# Estimates from a network trained on simulations for real and hypothetical materials

Calculations on crystalline NbVN2 on amorphous Al2O3 with ML-r2SCAN (remark: a learned potential made the glass) yield a rigid work of separation of 1.4 J/m².